compound & symmetry & case & functional & remark & result \\
\hline
Cu$_2$CdSnSeS$_3$ & Cm & interstitial oxygen atom & an ML model of the study of a defect (r2SCAN, against HSE06's band edges) & further charges may be stable & defect formation energy E$_f$ (E$_F$ at midgap, most favorable chemical potentials) 2.17 eV \\
ordered Rb$_{0.25}$Na$_{1.75}$OsF$_7$ & I$\bar{4}$ & - & ML-r²SCAN & without LO-TO splitting & highest optical phonon frequency at Γ 673 1/cm \\
LaNbO4 & I41/a & Cl on O's site, in the growth that favours it most & ML-r2SCAN with HSE06 band edges & further charges may be stable & defect formation enthalpy with the Fermi energy at midgap 1.11 eV \\
Ni$_2$CuOsO$_6$ & I4/mmm & - & ML-r²SCAN & without LO-TO splitting & highest optical phonon frequency at Γ 760 1/cm \\
BaCrNiO$_5$ & R3c & - & ML-r²SCAN & - & modulus of rigidity (G) 33.0 GPa \\
Ag$_{16}$BiCo$_{15}$Te$_{16}$S$_{16}$ & C2 & - & ML-HSEsol & - & predicted bandgap energy 0.56 eV \\
Cd$_4$BeSe$_5$ & I$\bar{4}$ & lithium-for-cadmium substitution & ML-r2SCAN+rVV10 with HSE06 band edges & further charges may be stable & ε(−1/0) − E$_v$ 0.15 eV \\
Pnnm CuSe2(010) on Cmc21 HfGeTe4(010) & - & - & ML-r2SCAN+rVV10 with HSE06 band edges & this method failed a lab check & n-type SBH 0.69 eV \\